These calculated values have been blurred a little, so none is exact

We ran approximate HSE06 on a nearest-neighbor pair of a Zr_Al substitution and a Be_Al substitution in wurtzite AlN (remark: at or just beyond a band edge in HSE06) and found that its -1/-2 level below the conduction band minimum is -0.67 eV.
When a nearest-neighbor pair of a vacant O site and a missing Hf atom in Hf0.5Zr0.5O2 in hafnia's polar orthorhombic form, with Hf and Zr in alternate (001) planes is calculated with approximate HSE06 (remark: the host may rearrange around v_Hf–v_O(+1); the host may rearrange around v_Hf–v_O(0)), the energy of the +1/0 transition above the valence band top is 1.5 eV.
We ran approximate HSE06 on Ge on Si's site next to Sn on Si's site in alpha-quartz SiO2 and found that its neutral complex dissociation energy is 0.41 eV.
When Fe atom at an interstitial site with charge +2 in wurtzite GaN (unpaired electrons: 4) is calculated with approximate r2SCAN, the hopping barrier for long-range diffusion (within the (0 0 1) plane) is 0.78 eV.